Estimated by a model fitted to DFT

When tetragonal TaO₂(100) with a CsCl-type SmRh(100) overlayer is calculated with surrogate r²SCAN+rVV10, the interface separation energy is 2.34 J/m^2.
We ran surrogate r²SCAN+rVV10 on L12 NbIr₃(100) with a hexagonal MgB₂(101̄1) overlayer and found that its interface separation energy is 4.24 J/m^2.
When wolframite-type NiWO₄(120) with an antifluorite K₂Te(111) overlayer is calculated with surrogate r²SCAN+rVV10, the interface separation energy is 0.81 J/m^2.
When hexagonal AlB₂(0001) with a tetragonal NbAs(101) overlayer is calculated with surrogate r²SCAN+rVV10, the interface separation energy is 2.85 J/m^2.
When hexagonal CaAgP(0001) with a cubic LaSn₃(111) overlayer is calculated with surrogate r²SCAN+rVV10 (remark: this method failed a lab check: work of separation), the interface separation energy is 0.85 J/m^2.
When Fm-3m HgPo(100) on P63/mmc Ti2AlN(0001) is calculated with surrogate r²SCAN+rVV10, the interface separation energy is 3.09 J/m^2.
When CoAl(110) on top of Si-terminated Mo₅Si₃(110) is calculated with surrogate r²SCAN+rVV10 (remark: this method has passed no lab check, and failed one on pairs that react), the work of interfacial separation per unit area is 3.59 J/m^2.
When trigonal CaMg₂Bi₂(0001) with an orthorhombic TlI(010) overlayer is calculated with surrogate r²SCAN+rVV10, the interface separation energy is 0.39 J/m^2.
We ran surrogate r²SCAN+rVV10 on hexagonal NbN(101̄1) with a TaN(101̄1) (P6̄2m) overlayer and found that its interface separation energy is 3.49 J/m^2.
We ran surrogate r²SCAN+rVV10 on Pm-3m LuMg(110) on Fm-3m Rb2SnCl6(110) (remark: this method failed a lab check: work of separation) and found that its interface separation energy is 1.55 J/m^2.
We ran surrogate r²SCAN+rVV10 on cubic AlP(110) with a tetragonal ZnGeAs₂(110) overlayer and found that its interface separation energy is 1.94 J/m^2.
We ran surrogate r²SCAN+rVV10 on Pt₃Sn(111) on top of ThO₂(110) (remark: this method failed a lab check: a work of adhesion's change between two substrates) and found that its work of interfacial separation per unit area is 1.13 J/m^2.
We ran surrogate r²SCAN+rVV10 on tetragonal ZnGa₂Se₄(001) with a perovskite KMgH₃(100) overlayer and found that its interface separation energy is 1.3 J/m^2.
When P6/mmm NbB2(0001) on P63/mmc Er(0001) is calculated with surrogate r²SCAN+rVV10, the interface separation energy is 4.67 J/m^2.
We ran surrogate r²SCAN+rVV10 on orthorhombic ScGe₂(010) with a B2 TiRe(100) overlayer and found that its interface separation energy is 4.29 J/m^2.
When Pm-3m VTc(111) on P63/m Nb3Te4(10-10) is calculated with surrogate r²SCAN+rVV10, the interface separation energy is 3.03 J/m^2.
When Fm-3m SrO(100) on R-3m CdCN2(11-20) is calculated with surrogate r²SCAN+rVV10, the interface separation energy is 0.62 J/m^2.
When P6322 Ni3N(10-11) on P-62m TaN(10-10) is calculated with surrogate r²SCAN+rVV10, the interface separation energy is 4.46 J/m^2.
When cubic Nb₃Sn(100) with a tetragonal CuAu(101) overlayer is calculated with surrogate r²SCAN+rVV10, the interface separation energy is 3.17 J/m^2.
We ran surrogate r²SCAN+rVV10 on M'-GdTaO₄(001) with an orthorhombic Ca₂SnO₄(010) overlayer and found that its interface separation energy is 1.58 J/m^2.
When cubic KMnF₃(100) with an orthorhombic FeSe₂(101) overlayer is calculated with surrogate r²SCAN+rVV10, the interface separation energy is 0.63 J/m^2.
We ran surrogate r²SCAN+rVV10 on trigonal Ni₂In₃(011̄1) with an orthorhombic VB(010) overlayer and found that its interface separation energy is 3.75 J/m^2.
We ran surrogate r²SCAN+rVV10 on cubic NaF(100) with a monoclinic Sc₂Si₂O₇(110) overlayer and found that its interface separation energy is 0.82 J/m^2.
When tetragonal Cu₂HgSiTe₄(110) with a cubic CsBr(110) overlayer is calculated with surrogate r²SCAN+rVV10, the interface separation energy is 0.4 J/m^2.